# Properties predicted by machine learning for materials that may not exist (not calculations)

Crystal & Space group & Method & Electronic permittivity \\
\hline
Ca5SnBiAuO10 & C2/m & ML-r2SCAN & 4.58 \\